Predictions of a model fitted to DFT for possibly hypothetical materials.

| Crystal | Space group | Functional | ρλ along the most favorable axis [×10⁻¹⁶ Ω m²] |
|---|---|---|---|
| Zn5IrPt4 | P4/mmm | ML-r2SCAN | 11.5 |
| ordered Y2In0.5Ga0.5 | Pm | ML-r2SCAN | 26.3 |